Estimated by a model fitted to DFT

* Im-3m W(110) on Ia-3 La2O3(110): ML-estimated r2SCAN+rVV10 (remark: this method failed a lab check: work of separation) work of separation 1.38 J m-2
* monoclinic TaS₃(101̄)/fcc Ni(111) stack: ML-estimated r2SCAN+rVV10 work of separation 1.57 J m-2
* antifluorite Rh₂P(100)/fcc Pt(111) stack: ML-estimated r2SCAN+rVV10 work of separation 4.22 J m-2
* Pm-3m ThRh3(100) on Fm-3m RbI(110): ML-estimated r2SCAN+rVV10 (remark: this method failed a lab check: work of separation) work of separation 0.91 J m-2
* Fddd TiGe2(010) on Fm-3m Ag(111): ML-estimated r2SCAN+rVV10 work of separation 1.96 J m-2
* α-V₂C(110)/tetragonal Ti₅Te₄(110) stack: ML-estimated r2SCAN+rVV10 work of separation 2.25 J m-2
* hexagonal Hf₃Al₃C₅(0001)/monoclinic TiO(201̄) stack: ML-estimated r2SCAN+rVV10 work of separation 2.29 J m-2
* hexagonal AuSn(101̄0)/Heusler Co₂FeSi(111) stack: ML-estimated r2SCAN+rVV10 work of separation 2.81 J m-2
* hexagonal Zn(0001)/InSe(0001) [P6₃/mmc] stack: ML-estimated r2SCAN+rVV10 (remark: this method failed a lab check: work of separation) work of separation 0.35 J m-2
* monoclinic TaSb₂(001)/α2-Ti₃Al(0001) stack: ML-estimated r2SCAN+rVV10 work of separation 3.57 J m-2
* Pt(001) on PbO(001) (litharge structure): ML-estimated r2SCAN+rVV10 (remark: this method failed a lab check: a work of adhesion's change between two substrates) work of separation 1.42 J m-2
* Sc(0001) on BeAl2O4(101) (olivine structure): ML-estimated r2SCAN+rVV10 (remark: this method failed a lab check: a work of adhesion's change between two substrates) work of separation 2.32 J m-2